Values estimated by a neural network (not calculations).

ML-r²SCAN gives LaMgZn (space group Pmma) a bulk modulus of 43.8 GPa.
ML-r2SCAN+rVV10 predicts that Al4ScRbSSiSe5 (space group #8) has a bulk modulus of 36.5 GPa.
ML-r2SCAN+rVV10 gives SrBaFr2Sb2 (space group #108) a bulk modulus of 17.4 GPa.
ML-r²SCAN predicts that SnMg (space group #123) has a bulk modulus of 50.4 GPa.